La₂Ba₂O₃S₂ in I4/mmm | ML-r²SCAN | effective hole mass for density of states calculations: 3.3 m₀
Mg₃OTe₂ in C2/c | ML-r²SCAN+rVV10 | effective hole mass for density of states calculations: 1.6 m₀
SrZnFe6O11 in R-3m | ML-r²SCAN+U | effective hole mass for density of states calculations: 2.2 m₀
NaPaP₂ in R3̄m | ML-r²SCAN+rVV10 | effective hole mass for density of states calculations: 8 m₀
AsSe2 in P21 | ML-r²SCAN+rVV10 | effective hole mass for density of states calculations: 1.7 m₀
PbCdO₂ in Pnma | ML-r²SCAN | effective hole mass for density of states calculations: 3.9 m₀
CoTm₅O₈ in F4̄3m | ML-r²SCAN+U | effective hole mass for density of states calculations: 13 m₀
K₂LiTiBr₆ in C2/m | ML-r²SCAN+U+rVV10 | effective hole mass for density of states calculations: 6 m₀
Sr6Ca2YPa4N13 in C2/m | ML-r²SCAN | effective hole mass for density of states calculations: 2.7 m₀
Cs(O₂)₂F in C2/m | ML-r²SCAN+rVV10 | effective hole mass for density of states calculations: 12 m₀
Li₂VOF₅ in C2 | ML-r²SCAN | effective hole mass for density of states calculations: 18 m₀
NaYbZrO₄ in Pnma | ML-r²SCAN | effective hole mass for density of states calculations: 5 m₀
BaCa₃Nb₄O₁₄ in P3̄m1 | ML-r²SCAN | effective hole mass for density of states calculations: 5 m₀
Ag2SiTeSe4 in P1 | ML-r²SCAN+rVV10 | effective hole mass for density of states calculations: 1.7 m₀
SrMn₄O₈ in Pm | ML-r²SCAN+U | effective hole mass for density of states calculations: 6 m₀
Mg₂SrPbF₈ in P1̄ | ML-r²SCAN | effective hole mass for density of states calculations: 8 m₀
KNaScBr₅ in C2/c | ML-r²SCAN+rVV10 | effective hole mass for density of states calculations: 6 m₀
Bi4CoS7 in C2/m | ML-r²SCAN | effective hole mass for density of states calculations: 2.7 m₀
Na₃GdI₆ in P1̄ | ML-r²SCAN+rVV10 | effective hole mass for density of states calculations: 2.8 m₀
Co₃SF₅ in Cm | ML-r²SCAN+U | effective hole mass for density of states calculations: 8 m₀
SbTeBr in P3m1 | ML-r²SCAN+rVV10 | effective hole mass for density of states calculations: 1.1 m₀
C13H9ClO2 in P-1 | ML-r²SCAN+rVV10 | effective hole mass for density of states calculations: 8 m₀
Fr₂PCl₅ in I4mm | ML-r²SCAN+rVV10 | effective hole mass for density of states calculations: 5 m₀
Fe3P4S3I3 in Pm | ML-r²SCAN+rVV10 | effective hole mass for density of states calculations: 5 m₀